Estimates, from a fitted model

For each compound: ML-estimated Debye temperature [K]; ML-estimated modulus of rigidity [GPa]; ML-estimated heat of formation [eV/atom]; ML-estimated atomic volume [Å³ per atom]
Li0.0255Ba0.8245Ir4As12 (lithium barium iridium arsenide) 305 71 -0.54 19.03
CaRu2As2 (calcium ruthenium arsenide) 309 54 -0.67 17.82
As2CsMn2 209 19.3 -0.53 25.6
BeAs2 (beryllium arsenide) 417 49.1 -0.25 19.03
intermetallic NbIr2Pb 188 55 -0.19 16.88
Li0.3ZrO0.1S1.9 314 31.8 -1.86 20.2
Tl4Co7P6O24 346 29.9 -1.95 13.40
intermetallic Al1.01Co0.495Ni0.4554Cu0.0396 535 86 -0.58 12.02
Al20Ge4Se 408 36.0 -0.09 18.41
tetragonal NdPPdO (P4/nmm) 281 46.7 -2.08 16.81
Na1.88K0.12Mg3V2O10H2 (C2/m) 524 41.2 -2.42 11.18
intermetallic Nb2Ni 357 69 -0.15 15.61
orthorhombic YSiTe (Pnma) 271 33.6 -1.09 25.4
FeMgSb 288 35.6 -0.25 18.82
FeSrAsO 302 40.1 -1.65 18.02
Rb0.85Cs0.15F (rubidium cesium fluoride) 215 12.4 -2.87 23.3